compound	method	work of separation without relaxation [J m-2]
Mo(110)–MoSSe monolayer (Se side down) interface	ML-r2SCAN+rVV10	1.60
monolayer BiOCl on AuAl2(111)	ML-r2SCAN+rVV10	0.35
Zn(10-10)–GaS monolayer interface	ML-r2SCAN+rVV10	0.31
Cu(100)–MoS2 monolayer interface	ML-r2SCAN+rVV10	1.12
Cu(110)–WSe2 monolayer interface	ML-r2SCAN+rVV10	0.89
AuAl2(111)–α-In2Se3 monolayer (octahedral In down) interface	ML-r2SCAN+rVV10	1.39
In(101)–ZrSe2 monolayer interface	ML-r2SCAN+rVV10	0.55
RhTe2–MoSSe monolayer (Se side down) interface	ML-r2SCAN+rVV10	0.32
monolayer WSSe (S side down) on Ag(110)	ML-r2SCAN+rVV10	0.73
V(110)–Bi2Te3 monolayer interface	ML-r2SCAN+rVV10	3.85
monolayer SnSe2 on VN(100)	ML-r2SCAN+rVV10	0.88
monolayer PdSe2 on Cu(100)	ML-r2SCAN+rVV10	2.01
Td-WTe2–WSSe monolayer (Se side down) interface	ML-r2SCAN+rVV10	0.27
monolayer GaS on ZrSiTe	ML-r2SCAN+rVV10	0.24
Sn(101)–PbI2 monolayer interface	ML-r2SCAN+rVV10	0.22
Cu3Au(111)–HfS2 monolayer interface	ML-r2SCAN+rVV10	0.80